Compound	Symmetry	Functional	Birefringence at long wavelengths
Sr6Ca6Mg(CO3)13	P-1	ML-r2SCAN shifted to the HSE06 gap	0.14
triclinic Te14H22Cl4O4	P-1, #2	ML-r2SCAN+rVV10 shifted to the HSE06 gap	1.0
monoclinic Y4Ag2Ca3O14	C2/c, #15	ML-r2SCAN shifted to the HSE06 gap	0.19
monoclinic Mo7CrLa8O32F8	P21/c, #14	ML-r2SCAN shifted to the HSE06 gap	0.04
orthorhombic yttrium indate (YInO3)	Pcca, #54	ML-r2SCAN shifted to the HSE06 gap	0.04
monoclinic MgCs2S2	P21/c, #14	ML-r2SCAN shifted to the HSE06 gap	0.025
In2(CN2)3	R32	ML-r2SCAN shifted to the HSE06 gap	0.6
orthorhombic Al3Rb4K3Cs2As6	Ibam, #72	ML-r2SCAN+rVV10 shifted to the HSE06 gap	0.13
triclinic Ta2Cd6O11	P1, #1	ML-r2SCAN shifted to the HSE06 gap	0.03
orthorhombic ordered Ga0.5Al0.5O	Pna21, #33	ML-r2SCAN shifted to the HSE06 gap	0.3
monoclinic NpKCl6	C2/m, #12	ML-r2SCAN+rVV10 shifted to the HSE06 gap	0.04
monoclinic Na2NiN4O12	Cc, #9	ML-r2SCAN+U shifted to the HSE06 gap	0.10
orthorhombic Y2SbS5Br	Pnma, #62	ML-r2SCAN shifted to the HSE06 gap	0.19
monoclinic Mo2GaAgO8	C2/c, #15	ML-r2SCAN shifted to the HSE06 gap	0.10
monoclinic Ti2Rb2Se5	C2/c, #15	ML-r2SCAN+rVV10 shifted to the HSE06 gap	0.4
trigonal Zn12As4P2O27	P-3c1, #165	ML-r2SCAN shifted to the HSE06 gap	0.015